RuTlF7 [P21/c] | ML-r²SCAN | mean lattice thermal conductivity with one isotope of each element at 300 K by the Boltzmann equation in r2SCAN: 0.73 W/(m K)
CuGaLaBaTe3Se [Cmcm], at T = 300 K | ML-r²SCAN+rVV10 | isotopically pure lattice thermal conductivity: 1.02 W/(m K)
TiU3Si5SO15 [P21/c], at T = 300 K | ML-r²SCAN | isotopically pure lattice thermal conductivity: 3.01 W/(m K)
ZrHf2Zn3O9 [P-3m1], at T = 300 K | ML-r²SCAN | isotopically pure lattice thermal conductivity: 3.6 W/(m K)
CuV4NaO12 [P21], at T = 300 K | ML-r²SCAN | isotopically pure lattice thermal conductivity: 1.50 W/(m K)
NaAlSi7P2 [P21/m], temperature: 300 | ML-r²SCAN | mean lattice thermal conductivity with one isotope of each element at 300 K by the Boltzmann equation in r2SCAN: 9.0 W/(m K)
Hg2CdMgSe4 [Pmn21] | ML-r²SCAN+rVV10 | mean lattice thermal conductivity with one isotope of each element at 300 K by the Boltzmann equation in r2SCAN: 0.57 W/(m K)
FeCoS2 [Aem2], at T = 300 K | ML-r²SCAN+rVV10 | isotopically pure lattice thermal conductivity: 9.4 W/(m K)